A Si substitutional on Al (SiAl) in rock-salt aluminium nitride was studied in ML-HSE06 (remark: further charges may be stable), where its acceptor level (0/−) above E_v equals 5.3 eV. Within ML-r²SCAN, a (110)-oriented surface of tetragonal RhCo₉Ga₆In₆Mg (I4̄2m) is found to have a vacuum work function of 4.2 eV. Within ML-r2SCAN+rVV10 with HSE06 band edges, the Pd(111)–orthorhombic perovskite-structured CaZrO₃(001) interface is found to have a Φ_Bn of 2.5 eV. the AgMg(110)–Ga₂O₃(100) (β-gallia type) interface was studied in ML-r2SCAN+rVV10 with HSE06 band edges, where its Φ_Bn equals 0.1 eV.